Estimates for ideal, clean interfaces

NiB(010)/NaBr(100) stack
functional: ML-r2SCAN+rVV10
remark: this method failed a lab check: work of separation
work of separation: 0.4 J/m²

Ti<sub>8</sub>C<sub>5</sub>(01-12)/cubic CuI(100) stack
functional: ML-r2SCAN+rVV10
remark: this method failed a lab check: work of separation
work of separation: 1.2 J/m²